Approximate values from a learned model for known or invented materials (not calculations)

ML-r2SCAN predicts that tetragonal Sc2AgSn4 (I4/mmm) has a calculated density of 6.81 g cm⁻³.

ML-r2SCAN gives hexagonal TiNiRh2 (P63/mmc) a dip position in the reflection spectrum of 663 nm.